Estimated by a model fitted to DFT

- copper monotelluride (001) [Pmmn]/zirconium diboride (0001) [P6/mmm]: ML-estimated r2SCAN+rVV10 interfacial work of separation 2.21 J/m^2
- indium(110) [I4/mmm]/OsAl2(110) [I4/mmm]: ML-estimated r2SCAN+rVV10 (remark: this method failed a lab check: work of separation) interfacial work of separation 2.08 J/m^2
- gallium(010)/boron oxide (01−11) interface: ML-estimated r2SCAN+rVV10 (remark: this method failed a lab check: a work of adhesion's change between two substrates) interfacial work of separation 0.19 J/m^2
- Fm-3m Au(110) on Fm-3m GeTe(111): ML-estimated r2SCAN+rVV10 (remark: this method failed a lab check: work of separation) interfacial work of separation 1.25 J/m^2
- potassium zinc fluoride (100) [Pm-3m]/lithium nitride (11-20) [P6/mmm]: ML-estimated r2SCAN+rVV10 interfacial work of separation 1.87 J/m^2
- calcium orthostannate (010) [Pbam]/calcium stannate (0001) [R-3]: ML-estimated r2SCAN+rVV10 interfacial work of separation 1.15 J/m^2
- titanium dioxide (112) [I4_1/amd]/Cu3VS4(100) [P-43m]: ML-estimated r2SCAN+rVV10 interfacial work of separation 0.55 J/m^2
- Pnma CoB(210) on P4mm BaTiO3(100): ML-estimated r2SCAN+rVV10 (remark: this method failed a lab check: work of separation) interfacial work of separation 1.77 J/m^2
- nickel germanide (001) [Pnma]/tantalum diboride (10-11) [P6/mmm]: ML-estimated r2SCAN+rVV10 interfacial work of separation 2.19 J/m^2
- Pt2B(0001) [P6_3/mmc]/titanium digermanide (111) [Fddd]: ML-estimated r2SCAN+rVV10 interfacial work of separation 2.51 J/m^2
- tungsten monoboride (112) [I4_1/amd]/tungsten disulfide (0001) [P6_3/mmc]: ML-estimated r2SCAN+rVV10 (remark: this method failed a lab check: work of separation) interfacial work of separation 0.53 J/m^2
- tin(100)/Sr-terminated strontium stannate (010) interface: ML-estimated r2SCAN+rVV10 (remark: this method failed a lab check: a work of adhesion's change between two substrates) interfacial work of separation 0.75 J/m^2
- Pm-3m TiRe(100) on P4/nmm ThOTe(001): ML-estimated r2SCAN+rVV10 (remark: this method failed a lab check: work of separation) interfacial work of separation 1.56 J/m^2
- PtTe(0001) [R-3m]/niobium nitride (10-10) [P-6m2]: ML-estimated r2SCAN+rVV10 interfacial work of separation 0.51 J/m^2
- rhodium(100) [Fm-3m]/nickel monosilicide (011) [Pnma]: ML-estimated r2SCAN+rVV10 interfacial work of separation 4.58 J/m^2
- niobium(110)/K-terminated potassium magnesium fluoride (001) interface: ML-estimated r2SCAN+rVV10 (remark: this method failed a lab check: a work of adhesion's change between two substrates) interfacial work of separation 0.34 J/m^2